# Neural-network predictions (not first-principles results)

When TaNiP8 (P-31c) is calculated with ML-DFT (r2SCAN), the bulk modulus is 139 GPa.
We ran ML-DFT (r2SCAN) on Re₆Cu₃CrTi₈Ta₂ (P4/nmm) and found that its bulk modulus is 202 GPa.
We ran ML-DFT (r2SCAN) on HfCu₄Te₄ (I-42m) and found that its bulk modulus is 58 GPa.
We ran ML-r2SCAN+rVV10 on CuGaY₂CsTeO₄ (P-1) and found that its bulk modulus is 43.4 GPa.